Al2(TeO4)3 in R-3 by ML-DFT (r2SCAN) -> effective mass of electrons 0.49 m0
TiBe26C11N4 in No. 2 by ML-DFT (r2SCAN) -> shear modulus 217 GPa
AlGaN2(0001) contacted by SrSi by ML-r2SCAN with HSE06 band edges (remark: this method failed a lab check) -> Schottky barrier to the conduction band 0.57 eV
BaTiO3/KNb0.5Sb0.5O3 heterojunction, strained to SrZr0.5Ti0.5O3 (001) by an ML model of a dielectric-dependent hybrid + SOC (remark: this method failed a lab check) -> band offset VBM(first layer) − VBM(second layer) 0.56 eV
C9H10ClNO2 in No. 2, at T = 300 K by ML-DFT (r2SCAN) -> monoisotopic lattice thermal conductivity 1.53 W/m-K
BTiO3 in C2 by ML-r2SCAN+U and HSE06 -> static dielectric constant ε0 10.4
actinium zinc sulfide Ac2Zn2S in No. 166, (01-15) facet by ML-r2SCAN+rVV10 -> E_surf 0.91 J m⁻²
LaV(PO4)2 in C2, (13-1) surface, from the bulk band edges by ML-hybrid DFT (HSE06) -> ionization potential 7.38 eV